CaPd₅As₂ (I4/mmm), As and Pd on each other's sites, charge: 0 by ML-r²SCAN -> antisite pair formation energy (nearby sites) 1.55 eV
Te₁₄H₂₈Co₃N₆O₂₀P₄ (P-1), N and O on each other's sites, charge: 0 by ML-r2SCAN+rVV10 -> antisite pair formation energy (nearby sites) 1.19 eV
CrAuP (P-62m), Cr and Au on each other's sites, charge: 0 by ML-r²SCAN -> antisite pair formation energy (nearby sites) 1.45 eV
EuY₃Se₃S₃ (P-1), Eu and Y on each other's sites, charge: 0 by ML-r²SCAN -> antisite pair formation energy (nearby sites) 0.56 eV
magnesium germanium nitride (R-3m), Ge and N on each other's sites, charge: 0 by ML-r²SCAN -> antisite pair formation energy (nearby sites) 9.60 eV
Mg₂CoIr₃B₄ (P-4m2), Co and Ir on each other's sites, charge: 0 by ML-r²SCAN -> antisite pair formation energy (nearby sites) -0.27 eV
NaZnSnSb (P21), Sb and Sn on each other's sites, charge: 0 by ML-r²SCAN -> antisite pair formation energy (nearby sites) 0.30 eV
Sr₇TiO₁₆ (P1), Sr and Ti on each other's sites, charge: 0 by ML-r²SCAN -> antisite pair formation energy (nearby sites) 2.22 eV
CuAl (C2/m), Al and Cu on each other's sites, charge: 0 by ML-r²SCAN -> antisite pair formation energy (nearby sites) 0.93 eV
Ti2Sn3Si (Pmma), Sn and Si on each other's sites, charge: 0 by ML-r²SCAN -> antisite pair formation energy (nearby sites) 0.02 eV
Ra₃NiNb₂O₉ (P-3m1), Nb and Ni on each other's sites, charge: 0 by ML-r2SCAN+U -> antisite pair formation energy (nearby sites) 1.34 eV
InSbP (P3m1), In and Sb on each other's sites, charge: 0 by ML-r²SCAN -> antisite pair formation energy (nearby sites) 0.61 eV
C₁₅H₁₆N₂ (P-1), C and H on each other's sites, charge: 0 by ML-r²SCAN -> antisite pair formation energy (nearby sites) 0.88 eV
scandium oxysulfide (Pnnm), O and S on each other's sites, charge: 0 by ML-r²SCAN -> antisite pair formation energy (nearby sites) 3.49 eV
Ca5Se7 (C2/m), Se and Ca on each other's sites, charge: 0 by ML-r2SCAN+rVV10 -> antisite pair formation energy (nearby sites) 3.52 eV
VMo₂O₈ (C2/m), Mo and O on each other's sites, charge: 0 by ML-r²SCAN -> antisite pair formation energy (nearby sites) 8.65 eV